Surrogate-model predictions

- monoclinic HfO<sub>2</sub>, B-on-Hf substitution neighboring a Hf vacancy: estimated HSE (remark: shallow levels aren't counted) (−1/−3) transition level above the valence band 2.04 eV